In place of calculations or measurements, all entries below give a machine-learned model's estimate of what the named method would yield. Some random noise has been added.

We report the ML-estimated r2SCAN interfacial work of separation (both surfaces relaxed, impurity retained by the one that binds it more strongly) for an interface holding 2.6 atoms/nm² of B between TiAl(101) and Ti2N(101) (anti-rutile structure) (remark: not checked against measurements) as 3.2 J/m².
For Au(111) on TiN(001) (rock salt structure) with 6.7 F atoms per square nanometre between them (remark: not checked against measurements), the relaxed work of separation at the ML-estimated r2SCAN level of theory is 0.23 J/m².
Method: ML-estimated r2SCAN+rVV10; property: film-substrate work of separation (including relaxation, with the impurity remaining on the surface where it is more stable); structure: a film of In(101) on YF3(111) (β-YF3 structure) with 1.2e15 atoms/cm² of H at the interface (remark: this method failed a lab check: a work of adhesion's change between two substrates); value: about 0.2 J/m2.
Property: relaxed film-substrate work of separation; system: the La(111)/B-ended aluminium diboride-type ZrB2(0001) interface with P at 6.4 atoms per nm² (remark: not checked against measurements); ML-estimated r2SCAN value: 2.2 J/m².
Method: ML-estimated r2SCAN; property: interfacial work of separation; structure: In(101) bonded to Sr-ended SrMoO3(001) (cubic perovskite structure) with 5.1 atoms of Cl per square nanometre in between (remark: not checked against measurements); value: 0.17 J/m².
For the relaxed adhesion energy (work per area to split the interface, minimized over which surface keeps the impurity) for the interface between Ag(001) and Ta-ended Ta2AlC(0001) (211 MAX structure) containing Cl at an areal density of 10.2 nm^-2 (remark: not checked against measurements), the ML-estimated r2SCAN value is 0.1 J/m2.
Based on ML-estimated r2SCAN, the relaxed separation work for TiN(001) on α-MoB-type MoB(112) with 7.8 atoms of N per square nanometre between them (remark: not checked against measurements) is estimated at about 1.60 J/m2.
The ML-estimated r2SCAN+rVV10 data give the relaxed work of adhesion for TiAl(101)/ZrO2(210) (polar orthorhombic hafnia structure) with H at 0.56 monolayer coverage between film and substrate (remark: this method failed a lab check: a work of adhesion's change between two substrates) as 1.4 J/m2.
Our ML-estimated r2SCAN estimate of the separation energy per unit area (after relaxation, impurity kept on the side that minimizes the energy) for the Cr(110)/MnP-type NiGe(210) interface with N at a dose of 7.0e14 cm^-2 (remark: not checked against measurements) is about 1.87 J/m2.
ML-estimated r2SCAN+rVV10 puts the work of adhesion (energy per area to part the interface into relaxed surfaces, leaving the impurity where the energy is lower) for the Sn(100)-on-Sc-ended ScB2(0001) (aluminium diboride structure) interface carrying N at an areal density of 10.8 nm^-2 (remark: this method has passed no lab check, and failed one on pairs that react) at about 2.19 J/m².
